Machine-learning estimates, not calculations

P4/mbm V3B2(100) with a Fm-3m thorium mononitride (100) overlayer | ML-predicted r2SCAN+rVV10 | work of interfacial separation: 3.4 J/m2
I4/mmm KAgO(101) with a Cmc21 Zn2PN3(100) overlayer | ML-predicted r2SCAN+rVV10 | work of interfacial separation: 0.88 J/m2
Ag(001) on Mo-ended MoB2(0001) (rhombohedral MoB2 structure) | ML-predicted r2SCAN+rVV10 (remark: this method has passed no lab check, and failed one on pairs that react) | work of separation (WoS): 2.94 J/m2
I4/mmm Ca4P2O(001) with a Cmcm scandium monogermanide (111) overlayer | ML-predicted r2SCAN+rVV10 (remark: this method failed a lab check: work of separation) | work of interfacial separation: 1.07 J/m2
Cmcm tantalum monoboride (111) with a P21/c molybdenum dioxide (100) overlayer | ML-predicted r2SCAN+rVV10 | work of interfacial separation: 2.63 J/m2
F-43m beryllium selenide (110) with a P-43m Cu3VS4(110) overlayer | ML-predicted r2SCAN+rVV10 | work of interfacial separation: 0.84 J/m2
P-3m1 SrZn2As2(0001) with a Fm-3m SnF3(111) overlayer | ML-predicted r2SCAN+rVV10 | work of interfacial separation: 0.54 J/m2
P42/mnm MoO2(100) on I4/mmm ZrH2(101) | ML-predicted r2SCAN+rVV10 | work of interfacial separation: 2.18 J/m2
Pm-3m NbIr3(111) on Pm-3m TmAu(111) | ML-predicted r2SCAN+rVV10 | work of interfacial separation: 3.57 J/m2
Fm-3m dysprosium dihydride (111) with an I41/amd tin(100) overlayer | ML-predicted r2SCAN+rVV10 | work of interfacial separation: 1.38 J/m2
Fm-3m PrH2(110) on Pm-3m TmMg(100) | ML-predicted r2SCAN+rVV10 | work of interfacial separation: 1.76 J/m2
P-3m1 magnesium antimonide (10-11) with a R-3m RbTbS2(10-14) overlayer | ML-predicted r2SCAN+rVV10 | work of interfacial separation: 0.7 J/m2
Pm-3m YbIn(110) with a Fm-3m diiridium phosphide (110) overlayer | ML-predicted r2SCAN+rVV10 | work of interfacial separation: 3.34 J/m2
P-3m1 Ta2C(0001) on R-3 NaBiO3(0001) | ML-predicted r2SCAN+rVV10 (remark: this method failed a lab check: work of separation) | work of interfacial separation: 6.01 J/m2
Pca21 hafnium oxide (210) with a Pnnm osmium diphosphide (010) overlayer | ML-predicted r2SCAN+rVV10 | work of interfacial separation: 1.28 J/m2
P4/mbm V3B2(110) on Fddd SrN6(011) | ML-predicted r2SCAN+rVV10 (remark: this method failed a lab check: work of separation) | work of interfacial separation: 3.89 J/m2